Estimates for ideal, clean interfaces

Crystal  Theory  Remark  W_sep [J/m2]
Cu(001)/WO3(010) (monoclinic tungsten trioxide structure) stack  ML-predicted r²SCAN+rVV10  this method failed a lab check: a work of adhesion's change between two substrates  0.9
cubic Ir(110)/orthorhombic Ag2GeS3(100) interface  ML-predicted r²SCAN+rVV10  this method failed a lab check: work of separation  2.2
P4/nmm NaMgAs(101) on Fm-3m CaSe(100)  ML-predicted r²SCAN+rVV10  -  0.9
cubic Fe(110)/hexagonal MgTe(10-10) interface  ML-predicted r²SCAN+rVV10  this method failed a lab check: work of separation  1.2
I4/mcm AgAuF4(100) on Pm-3m KMgH3(100)  ML-predicted r²SCAN+rVV10  -  0.9
P63/mmc Mg(0001) on R-3m UO2F2(0001)  ML-predicted r²SCAN+rVV10  this method failed a lab check: work of separation  1.1
C11b TaNi2(001)/orthorhombic Ca2Si(100) interface  ML-predicted r²SCAN+rVV10  this method failed a lab check: work of separation  2.4
orthorhombic SrH2(011)/cubic GaSb(110) interface  ML-predicted r²SCAN+rVV10  -  1.1
L12-ordered CuAu3(100)/tetragonal Pt2Si(101) interface  ML-predicted r²SCAN+rVV10  -  2.7
V(110) on ZrN(110) (rock salt structure)  ML-predicted r²SCAN+rVV10  this method has passed no lab check, and failed one on pairs that react  4.2
cubic Rb2Te(110)/SiC(110) [F-43m] interface  ML-predicted r²SCAN+rVV10  -  0.8
Imma BaAg2(121) on Pm-3m HoHg(110)  ML-predicted r²SCAN+rVV10  -  1.5
tetragonal CoGa3(111)/hexagonal Co(10-10) interface  ML-predicted r²SCAN+rVV10  -  3.2
Zn(0001)/NaCl(110) (rock salt structure) stack  ML-predicted r²SCAN+rVV10  this method failed a lab check: a work of adhesion's change between two substrates  0.4
rock-salt NiO(100)/hexagonal SrCuAs(10-10) interface  ML-predicted r²SCAN+rVV10  -  1
P21/c SrBiO3(011) on R-3m B6As(0001)  ML-predicted r²SCAN+rVV10  -  3.6
hexagonal Ti(10-11)/orthorhombic Nb3B4(001) interface  ML-predicted r²SCAN+rVV10  -  4.8
I4/mcm Pt3Ge(101) on P-31m Ta2N(10-10)  ML-predicted r²SCAN+rVV10  -  4
hcp Er(0001)/monoclinic Pt3Si(11-1) interface  ML-predicted r²SCAN+rVV10  -  4.5
Fm-3m TbAs(100) on P63mc MoN(10-10)  ML-predicted r²SCAN+rVV10  -  2.1
orthorhombic NiSi(001)/cubic Ni3Ge(110) interface  ML-predicted r²SCAN+rVV10  -  4.3
cotunnite-type BaH2(100)/trigonal CaZn2As2(10-11) interface  ML-predicted r²SCAN+rVV10  -  1
face-centered cubic Al(100)/B2 TmTl(100) interface  ML-predicted r²SCAN+rVV10  -  2.3
cubic Laves phase MgCu2(110)/face-centered cubic Rh(100) interface  ML-predicted r²SCAN+rVV10  -  4